Estimated by a model fitted to DFT

Formula  Functional  Remark  Ideal work of separation (W_sep) [J m⁻²]
α-Ti₃SiC₂(0001) grown on cubic strontium fluoride (111)  ML-predicted r²SCAN+rVV10  this method failed a lab check: work of separation  1